Task: estimate the ML-DFT (r2SCAN) result for LaPt2/AlP(001).
Answer: interface energy per unit area 0.36 J/m2

Q: What does ML-HSE06+SOC give for Si0.8125Ge0.09375Sn0.09375/Ge grown on GaP(001) (remark: this method failed a lab check)?
A: The conduction band offset of Ge with respect to Si0.8125Ge0.09375Sn0.09375 is 0.39 eV.

Task: estimate the ML model of a dielectric-dependent hybrid+SOC result for AgNbO3/LaGaO3 grown on NdScO3(001) (remark: this method failed a lab check).
Answer: conduction band offset of LaGaO3 with respect to AgNbO3 2.40 eV

Task: estimate the ML-r2SCAN+D3 result for amorphous germanium-arsenic (33 at.% Ge and 67 at.% As) (remark: a learned potential made the glass).
Answer: per-atom formation energy -0.04 eV/atom